## Au2 Y1 Zn4 [P42/mnm, No. 136]
ML-r2SCAN meta-GGA results
plasma frequency: 5.05 eV

## HfCo6Si4 [P-6m2]
ML-r2SCAN meta-GGA results
plasma frequency: 1.99 eV

## Hf2 Pt2 Yb1 [I4/mmm, No. 139]
ML-r2SCAN meta-GGA results
plasma frequency: 3.43 eV

## LaSnGa [P21/c]
ML-r2SCAN meta-GGA results
plasma frequency: 1.61 eV